# Values estimated by a neural network for real and hypothetical materials (not first-principles results)

With ML-r2SCAN with HSE06 band edges, we obtain for TaNi$_{2}$ on top of InGaAs$_{2}$(001) (remark: this method failed a lab check) an electron barrier of 0.0 eV.